Machine-learning estimates, not calculations

formula	case	functional	result
monoclinic HfO2	complex of magnesium replacing a hafnium atom and an extra, interstitial oxygen atom	ML-HSE06	E_B (neutral) 1.41 eV
SiC	Au_C with a neighbouring V_C in the +1 charge state, 3C	estimated r2SCAN	migration enthalpy 4.87 eV
θ-Al2O3	-1 state of P_O with a neighbouring V_O	ML-estimated r2SCAN	migration barrier 4.31 eV